Surrogate-model predictions

quartz-type GeO2, substitutional As on the O site as a nearest neighbour of the Li interstitial by surrogate HSE06 → energy lowering upon pairing, As_O(0) + Li_i(+1) → As_O–Li_i(+1) 0.41 eV
α-Al2O3 (space group R-3c), nearest-neighbor pair of a Li_i interstitial and Hf in place of one Al atom by ML-predicted HSE06 → binding energy of the 0 complex 1.61 eV
baddeleyite (ZrO2), extra Ni atom between lattice sites directly beside one Se atom in place of a host O atom by surrogate HSE06 → fixed-charge binding energy for Se_O(0) + Ni_i(-1) → Se_O–Ni_i(-1) 0.58 eV
hexagonal GaN, nearest-neighbour pair of the N vacancy and a single N vacancy by ML-estimated HSE06 → association energy for v_N(0) + v_N(+1) → v_N–v_N(+1) 0.46 eV
β-Ga2O3 (space group C2/m), interstitial H atom directly beside a single Mo atom replacing Ga by ML-estimated HSE06 → association energy for Mo_Ga(+3) + H_i(+1) → Mo_Ga–H_i(+4) -0.99 eV
bulk hexagonal BN, Ge substituting for B next to Cu substituting for B by ML-estimated HSE06 → binding energy associated with Cu_B(0) + Ge_B(+1) → Cu_B–Ge_B(+1) 0.63 eV
4H-SiC, S occupying one C site and Ga occupying one C site side by side by ML-HSE06 → binding energy (positive if they attract) (between neutral defects) 2.15 eV
HfO2 (space group Pca21), one N atom in place of a host O atom and one Fe atom in an interstitial position on neighbouring sites by ML-predicted HSE06 → energy lowering upon pairing, N_O(-1) + Fe_i(+2) → N_O–Fe_i(+1) 1.22 eV